Estimates for ideal, clean interfaces

ML-predicted r²SCAN+rVV10 run on film of TlBr (110) (Pm-3m) on BaSiN₂ (010) (Cmce) finished: work of separation per unit area = 0.54 J m-2
ML-predicted r²SCAN+rVV10 run on film of YAg (110) (Pm-3m) on Ba₄Sb₂O (001) (I4/mmm) (remark: this method failed a lab check: work of separation) finished: work of separation per unit area = 1.12 J m-2